Estimated by a model fitted to DFT

We ran estimated r2SCAN+rVV10 on a hexagonal C(0001)/rhombohedral AlF3(10-11) junction (remark: this method failed a lab check: work of separation) and found that its work of interfacial separation is 0.2 J m⁻².
When a hexagonal CrSb(10-10)/1:2 ordered perovskite Ba3MgNb2O9(11-20) junction is calculated with estimated r2SCAN+rVV10 (remark: this method failed a lab check: work of separation), the work of interfacial separation is 1 J m⁻².
When a cubic CoAl(110)/PuBr3-type DyCl3(001) junction is calculated with estimated r2SCAN+rVV10 (remark: this method failed a lab check: work of separation), the work of interfacial separation is 0.56 J m⁻².
We ran estimated r2SCAN+rVV10 on a tetragonal ZrH2(112)/cubic PbF2(110) junction (remark: this method failed a lab check: work of separation) and found that its work of interfacial separation is 1.25 J m⁻².
When Be(0001) on Ta3N5(011) (pseudobrookite structure) is calculated with estimated r2SCAN+rVV10 (remark: this method failed its lab check), the work of separation (WoS) is 1.32 J m⁻².
When a hcp Er(0001)/rhombohedral MoS2(0001) junction is calculated with estimated r2SCAN+rVV10 (remark: this method failed a lab check: work of separation), the work of interfacial separation is 2.03 J m⁻².
When a tetragonal TaRu(101)/hexagonal Ta4AlC3(0001) junction is calculated with estimated r2SCAN+rVV10, the work of interfacial separation is 4.86 J m⁻².
When a tetragonal MnIr(112)/hexagonal PbI2(0001) [4H polytype] junction is calculated with estimated r2SCAN+rVV10 (remark: this method failed a lab check: work of separation), the work of interfacial separation is 0.79 J m⁻².
When an orthorhombic Ba2ZnAs2(010)/cubic RuGe(100) junction is calculated with estimated r2SCAN+rVV10, the work of interfacial separation is 1.88 J m⁻².
We ran estimated r2SCAN+rVV10 on a chalcopyrite CuInTe2(110)/orthorhombic PtO2(010) junction and found that its work of interfacial separation is 1.44 J m⁻².
When Im-3m Mo(110) on Pnma LaAsTe(100) is calculated with estimated r2SCAN+rVV10 (remark: this method failed a lab check: work of separation), the work of interfacial separation is 2.07 J m⁻².
When an orthorhombic Nb5B6(010)/hexagonal V2AlC(0001) junction is calculated with estimated r2SCAN+rVV10, the work of interfacial separation is 4.7 J m⁻².
When a CaCu5-type ThIr5(0001)/cubic MgAu(110) junction is calculated with estimated r2SCAN+rVV10, the work of interfacial separation is 3.54 J m⁻².
When a tetragonal Si3Ge(112) [diamond structure (110)]/monoclinic SrNb2O6(010) junction is calculated with estimated r2SCAN+rVV10, the work of interfacial separation is 1.34 J m⁻².
We ran estimated r2SCAN+rVV10 on I-4 Ni3P(110) on Fm-3m SnF3(110) (remark: this method failed a lab check: work of separation) and found that its work of interfacial separation is 0.7 J m⁻².
When a cubic BaNbO3(100)/cubic MgAu(100) junction is calculated with estimated r2SCAN+rVV10, the work of interfacial separation is 1.37 J m⁻².
We ran estimated r2SCAN+rVV10 on a monoclinic Ni3Sn4(100)/tetragonal Pd4S(110) junction and found that its work of interfacial separation is 3.17 J m⁻².
When a cubic LaCd(100)/orthorhombic Ru2Si(001) junction is calculated with estimated r2SCAN+rVV10, the work of interfacial separation is 3.74 J m⁻².
We ran estimated r2SCAN+rVV10 on a half-Heusler ThNiSn(110)/hexagonal BeO(0001)A junction and found that its work of interfacial separation is 1.88 J m⁻².
We ran estimated r2SCAN+rVV10 on P63/mmc Tb(10-11) on P6/mmm TaB2(0001) and found that its work of interfacial separation is 4.42 J m⁻².
When a hexagonal LaCu2(10-11)/cubic Li2Te(111) junction is calculated with estimated r2SCAN+rVV10 (remark: this method failed a lab check: work of separation), the work of interfacial separation is 0.8 J m⁻².
When Pm-3m SrHg(100) on Pm-3m Pd3Sn(100) is calculated with estimated r2SCAN+rVV10, the work of interfacial separation is 2.83 J m⁻².
We ran estimated r2SCAN+rVV10 on Pd(001) on W5Si3(101) (remark: this method has passed no lab check, and failed one on pairs that react) and found that its work of separation (WoS) is 4.48 J m⁻².
We ran estimated r2SCAN+rVV10 on I4/mcm Hf2Ge(101) on P4/mmm NbRu(110) and found that its work of interfacial separation is 4.49 J m⁻².